Surrogate-model predictions

crystal, symmetry, system, theory, result
baddeleyite (ZrO2), -, first-neighbour pair formed by a single Be interstitial and Ca at a site normally held by Zr, ML-HSE06, fixed-charge binding energy for Ca_Zr(-2) + Be_i(+2) → Ca_Zr–Be_i(0) 1.3 eV
zinc-blende AlAs, F-43m, C_As substitution paired with a Fe atom occupying an Al site, surrogate HSE06, binding energy of the complex formed via C_As(-1) + Fe_Al(-1) → C_As–Fe_Al(-2) -0.46 eV
rutile TiO2, P42/mnm, P on Ti's site next to Zr on Ti's site, ML-predicted HSE06, stabilization energy of the pair in P_Ti(-1) + Zr_Ti(0) → P_Ti–Zr_Ti(-1) 0.07 eV
m-HfO2, -, complex of substitutional Nb on the Hf sublattice and a Na interstitial, surrogate HSE06, complex binding energy for total charge -1 0.4 eV
cubic Y2O3, Ia-3, C_O substitutional defect adjacent to the Te_O substitutional defect, ML-estimated HSE06, binding energy of the complex formed via C_O(+1) + Te_O(0) → C_O–Te_O(+1) 1.77 eV
diamond-cubic Ge, -, complex of B replacing a Ge atom and a Na_i interstitial, estimated HSE06, binding energy of the 0 complex 0.26 eV
wurtzite ZnO, -, As in place of one O atom paired with Sr substituting for Zn, ML-HSE06, association energy for As_O(+3) + Sr_Zn(0) → As_O–Sr_Zn(+3) 0.68 eV
tungstenite (WS2), P63/mmc, Ag on W's site next to Y on W's site, ML-estimated HSE06, binding energy (positive if they attract) (between neutral defects) 0.99 eV
diamond cubic Si, Fd-3m, Pd on the Si sublattice in the first coordination shell of an extra O atom between lattice sites, ML-predicted HSE06, fixed-charge binding energy (q = +1) 0.36 eV
hexagonal La2O3, -, Si substituting for La paired with Si in place of one O atom, estimated HSE06, "energy lowering upon pairing, Si_La(+1) + Si_O(-1) → Si_La–Si_O(0) 1.85 eV"
diamond, -, substitutional In on the C sublattice beside a Br_C substitution, ML-HSE06, reaction energy gain for Br_C(+1) + In_C(-1) → Br_C–In_C(0) 2.31 eV
4H-SiC, -, complex formed by phosphorus at the carbon position and vanadium at the carbon position, ML-estimated HSE06, binding energy (positive if they attract) (P_C(+1) + vanadium_C(0) → P_C–vanadium_C(+1)) 0.1 eV
β-Si3N4, -, complex of a Ge atom occupying a Si lattice site and vanadium at an interstitial site, estimated DFT-HSE06, binding energy (positive if they attract) (Fermi level at the valence band's top) 0.05 eV
wurtzite GaN, P63mc, As on N's site next to interstitial Cr, estimated HSE06, binding energy (positive if they attract) (Fermi level at the conduction band's bottom) 0.4 eV
zinc-blende InP, -, Ti at a site normally held by In paired with the Cd_In substitutional defect at nearest-neighbour distance, ML-HSE06, binding energy associated with Cd_In(-1) + Ti_In(0) → Cd_In–Ti_In(-1) 0.04 eV
fluorite CaF2, -, La_Ca-S_F pair, estimated HSE06, binding energy (positive if they attract) (Fermi level at mid-gap) 0.98 eV
α-quartz SiO2, -, nearest-neighbour configuration of Ca substituting for Si and the Cu_i defect, ML-estimated HSE06, binding energy (positive if they attract) (Ca_Si(-2) + Cu_i(-1) → Ca_Si–Cu_i(-3)) -0.25 eV
β-Ga2O3, -, Cu_Ga-O_i pair, ML-HSE06, pair binding energy for a Fermi level at the conduction band's bottom -0.92 eV
θ-Al2O3, C2/m, C_O-F_O complex, estimated HSE06, binding energy (positive if they attract) (between neutral defects) 3.53 eV
bulk hexagonal BN, -, first-neighbour pair formed by one B atom in place of a host N atom and Ti substituting for B, ML-HSE06, binding energy associated with B_N(-1) + Ti_B(0) → B_N–Ti_B(-1) 2.09 eV
"Hf0.5Zr0.5O2 in hafnia's polar orthorhombic form, with Hf and Zr in alternate (001) planes", -, As_Zr-C_Hf pair, estimated HSE06, binding energy when E_F lies at mid-gap 0.97 eV
zinc-blende SiGe, -, "B on Si's site next to H on Ge's site, an ordered alloy", estimated HSE06, "complex binding energy, B_Si(-1) + H_Ge(-1) + h⁺ → B_Si–H_Ge(-1) -0.55 eV"
zinc-blende GaSb, F-43m, Y at a site normally held by Ga adjacent to La occupying one Ga site, ML-estimated HSE06, defect-pair binding energy for La_Ga(0) + Y_Ga(0) → La_Ga–Y_Ga(0) -0.06 eV
wurtzite AlN, -, S_N-Y_Al complex, ML-predicted HSE06, "energy lowering upon pairing, S_N(0) + Y_Al(0) + e⁻ → S_N–Y_Al(-1) 0.17 eV"
zinc-blende ZnTe, -, Y_Zn substitutional defect and S at a site normally held by Te side by side, estimated HSE06, binding energy (positive if they attract) (Fermi level at mid-gap) 0.34 eV
sphalerite (ZnS), -, interstitial Co next to interstitial Co, ML-predicted HSE06, "energy lowering upon pairing, Co_i(+1) + Co_i(+2) → Co_i–Co_i(+3) -0.74 eV"
zinc-blende GaAs, F-43m, 1NN complex of a single F atom replacing As with one Cu atom in an interstitial position, ML-predicted HSE06, binding energy of the pair in charge state -1 1.58 eV
"zircon, ZrSiO4", -, substitutional Cl on the O site in the first coordination shell of the N_O substitutional defect, ML-predicted HSE06, "complex binding energy, Cl_O(+1) + N_O(-1) → Cl_O–N_O(0) 0.6 eV"
wurtzite BeO, P63mc, "complex of gallium in place of one beryllium atom and an extra, interstitial nitrogen atom", surrogate HSE06, binding energy of the complex formed via Ga_Be(+1) + N_i(+2) → Ga_Be–N_i(+3) -1.58 eV
fluorite CeO2, -, La_Ce-Co_i pair, ML-estimated HSE06, binding energy (positive if they attract) (La_Ce(-1) + Co_i(+1) → La_Ce–Co_i(0)) 0.52 eV
alpha-quartz GeO2, P3121, one C atom in an interstitial position with a single Sn atom replacing Ge as its nearest neighbour, estimated HSE06, binding energy with the Fermi level at the conduction band's bottom 0.83 eV
bixbyite In2O3, -, Mg substituting for In next to the Br-on-O substitution, ML-predicted HSE06, equilibrium binding energy at mid-gap 0.88 eV